Surrogate-model predictions

* 2H-MoS2 [P63/mmc], single F atom replacing S and Sn occupying one Mo site on neighbouring sites: surrogate HSE06 binding energy in the neutral charge state 1.48 eV
* h-BN [P63/mmc], Ge on B's site next to Zr on B's site: ML-estimated HSE06 association energy for Ge_B(-1) + Zr_B(-1) → Ge_B–Zr_B(-2) 0.46 eV